Q: What does ML-r2SCAN meta-GGA give for the interchange of one Y atom and one Al atom in rhombohedral yttrium trialuminide (YAl₃) (R3̄m, no. 166) (charge: 0)?
A: The defect formation energy E_form of a closely spaced antisite pair is 2.7 eV.

Q: What does ML-r2SCAN+rVV10 give for Ag and Zn on each other's sites in AgZnBSe3 (R-3) (charge: 0)?
A: The defect formation energy E_form of a closely spaced antisite pair is 0.5 eV.